- ZrSi (zirconium monosilicide) [Cmcm], neutral v_Si, in the silicon-rich limit: ML-r2SCAN formation energy E_f 2.8 eV
- Sr10Ca4Ni3Rh3 [P4/nmm], neutral Ca vacancy, Ca-rich: ML-r2SCAN formation energy E_f 1.3 eV